# ML estimates (not simulated directly)

Calculations on Zn$_{4}$HfS$_{6}$ (P2/m, No. 10) with an ML model of an optimally tuned hybrid with spin-orbit coupling yield an estimated band-gap energy of 2.31 eV.

Calculations on Y$_{2}$CoSbO$_{6}$ (P2$_{1}$/c, No. 14) with ML-HSE06 yield an estimated band-gap energy of 3.30 eV.

With ML-HSE06, we obtain for YBi$_{4}$Te$_{7}$ (P-3m1, No. 164) an estimated band-gap energy of 0.00 eV.

With ML-HSEsol, we obtain for Bi3Cl24Cs5Na7Rh (P-3m1) an estimated band-gap energy of 3.67 eV.

With ML-HSE06, we obtain for Rb2Ni2USe4 (#12) an estimated band-gap energy of 1.15 eV.

Calculations on Ba$_{2}$Zn$_{3}$Sb$_{2}$O$_{2}$ (I4/mmm, No. 139) with ML-GW (G0W0 from r2SCAN) yield an estimated band-gap energy of 0.55 eV.

With ML-HSE06, we obtain for Cd$_{2}$OS (Pnma, No. 62) an estimated band-gap energy of 1.12 eV.

With ML-HSE06, we obtain for AuSbS3 (Pmmm) an estimated band-gap energy of 0.00 eV.